Estimated by a model fitted to DFT

HfO2 (Pca21), Se on O's site next to interstitial Ni; surrogate hybrid DFT (HSE06) (remark: shallow levels aren't counted); transition level ε(+6/+4) measured from the VBM 0.68 eV